Estimates for ideal, clean interfaces

MgB4(001)/triclinic HfZrO4(110) [baddeleyite (110)] interface
functional: estimated r2SCAN+rVV10
W_sep: 1.6 J/m^2

CoAl(100)/Ti2N(111) interface
functional: estimated r2SCAN+rVV10
W_sep: 5.9 J/m^2

TiGe2(001)/NdSe(100) interface
functional: estimated r2SCAN+rVV10
W_sep: 1.6 J/m^2

NiB(111)/Pt(100) interface
functional: estimated r2SCAN+rVV10
W_sep: 4.3 J/m^2

Ca2Pt3O8(0001)/SnS2(0001) interface
functional: estimated r2SCAN+rVV10
W_sep: 0.5 J/m^2

Cu3Au(100)/HfB12(100) interface
functional: estimated r2SCAN+rVV10
W_sep: 3.8 J/m^2

LiCoO2(10-14)/InVO4(011) interface
functional: estimated r2SCAN+rVV10
W_sep: 1.1 J/m^2

Ti3Al(10-10)/Sr2Ru3O10(10-1) interface
functional: estimated r2SCAN+rVV10
W_sep: 6.7 J/m^2